Task: estimate the ML-r2SCAN+rVV10 with HSE06 band edges result for a rhombohedral Al2O3(01-12)/SrMg2N2(0001) heterostructure.
Answer: valence band lineup (Al2O3 measured from SrMg2N2) -2.85 eV

Task: estimate the ML-r2SCAN+rVV10 with HSE06 band edges result for a CuSbS2(001)/In2O3(110) heterostructure.
Answer: valence band lineup (CuSbS2 measured from In2O3) 2.11 eV

Task: estimate the ML-r2SCAN+rVV10 with HSE06 band edges result for a BaSiN2(010)/ZnGa2O4(100) heterostructure.
Answer: valence band lineup (BaSiN2 measured from ZnGa2O4) 3.35 eV

Q: What does ML-r2SCAN+rVV10 with HSE06 band edges give for a cubic GeTe(100)/LaP(100) heterostructure?
A: The valence band lineup (GeTe measured from LaP) is 0.54 eV.

Task: estimate the ML-r2SCAN+rVV10 with HSE06 band edges result for Fm-3m Cs2TeBr6(111) on R-3c Al2O3(0001).
Answer: valence band lineup (Cs2TeBr6 measured from Al2O3) 0.53 eV

Task: estimate the ML-r2SCAN+rVV10 with HSE06 band edges result for a Pb2ZrTiO6(100) [perovskite (110)]/ScAl3N4(010) [wurtzite (11-20)] heterostructure.
Answer: valence band lineup (Pb2ZrTiO6 measured from ScAl3N4) -0.24 eV

Task: estimate the ML-r2SCAN+rVV10 with HSE06 band edges result for a PbI2(0001) [4H polytype]/cubic GeTe(110) heterostructure, coincidence cell 2.
Answer: valence band lineup (PbI2 measured from GeTe) -2.09 eV

Task: estimate the ML-r2SCAN+rVV10 with HSE06 band edges result for a KTaO3(110)/ZnSe(100) heterostructure.
Answer: valence band lineup (KTaO3 measured from ZnSe) -2.71 eV

Q: What does ML-r2SCAN+rVV10 with HSE06 band edges give for a La2O2S(0001)/InP(110) heterostructure?
A: The valence band lineup (La2O2S measured from InP) is -1.34 eV.

Task: estimate the ML-r2SCAN+rVV10 with HSE06 band edges result for a La2Zr2O7(110)/tetragonal GeO2(100) heterostructure.
Answer: valence band lineup (La2Zr2O7 measured from GeO2) 1.30 eV

Task: estimate the ML-r2SCAN+rVV10 with HSE06 band edges result for P21/m TiS3(001) on Pmn21 Cu2MgSiSe4(110).
Answer: valence band lineup (TiS3 measured from Cu2MgSiSe4) -0.29 eV

Task: estimate the ML-r2SCAN+rVV10 with HSE06 band edges result for Fd-3m Si(111) on Pa-3 SrN2O6(110).
Answer: valence band lineup (Si measured from SrN2O6) 4.64 eV

Task: estimate the ML-r2SCAN+rVV10 with HSE06 band edges result for a FeAs2(010)/SiO2(001) (I-42d) heterostructure, coincidence cell 2.
Answer: valence band lineup (FeAs2 measured from SiO2) 3.42 eV

Task: estimate the ML-r2SCAN+rVV10 with HSE06 band edges result for a ScPdSb(100)/P(010) heterostructure.
Answer: valence band lineup (ScPdSb measured from P) 0.29 eV

Task: estimate the ML-r2SCAN+rVV10 with HSE06 band edges result for a Gd3NbO7(100)/MoSe2(0001) heterostructure (remark: 4f levels left out).
Answer: valence band lineup (Gd3NbO7 measured from MoSe2) -0.41 eV

Task: estimate the ML-r2SCAN+rVV10 with HSE06 band edges result for a Cu2ZnGeTe4(001)/WS2(0001) heterostructure.
Answer: valence band lineup (Cu2ZnGeTe4 measured from WS2) 0.60 eV

Task: estimate the ML-r2SCAN+rVV10 with HSE06 band edges result for F-43m ZnSe(110) on P4/nmm BiOBr(001).
Answer: valence band lineup (ZnSe measured from BiOBr) 1.79 eV

Q: What does ML-r2SCAN+rVV10 with HSE06 band edges give for a NdAlO3(0001)/ScTaO4(010) heterostructure (remark: 4f levels left out)?
A: The valence band lineup (NdAlO3 measured from ScTaO4) is 0.07 eV.

Q: What does ML-r2SCAN+rVV10 with HSE06 band edges give for P4/nmm SrHCl(001) on I-42d MgGeP2(001)?
A: The valence band lineup (SrHCl measured from MgGeP2) is -1.91 eV.

Q: What does ML-r2SCAN+rVV10 with HSE06 band edges give for C2/c Ba2ZnO3(010) on P-3m1 Mg3Sb2(10-11)?
A: The valence band lineup (Ba2ZnO3 measured from Mg3Sb2) is -2.50 eV.

Task: estimate the ML-r2SCAN+rVV10 with HSE06 band edges result for a MoO3(100)/ScN(100) heterostructure.
Answer: valence band lineup (MoO3 measured from ScN) -2.49 eV

Q: What does ML-r2SCAN+rVV10 with HSE06 band edges give for I4/mmm Ba2ZnN2(110) on Fm-3m Rb2Se(111)?
A: The valence band lineup (Ba2ZnN2 measured from Rb2Se) is 1.13 eV.

Q: What does ML-r2SCAN+rVV10 with HSE06 band edges give for a SrO(100)/monoclinic Ga2O3(100) heterostructure?
A: The valence band lineup (SrO measured from Ga2O3) is 1.30 eV.

Q: What does ML-r2SCAN+rVV10 with HSE06 band edges give for I4/mcm Ba3SiO5(110) on R-3m NaYS2(10-14)?
A: The valence band lineup (Ba3SiO5 measured from NaYS2) is -0.62 eV.